Machine-learning estimates, not calculations

| formula | symmetry | case | functional | migration barrier [eV] |
|---|---|---|---|---|
| 4H-SiC | P63mc | V(Si)-mediated Cd(Si) diffusion, 1- charge state | ML-predicted HSE06 | 4 |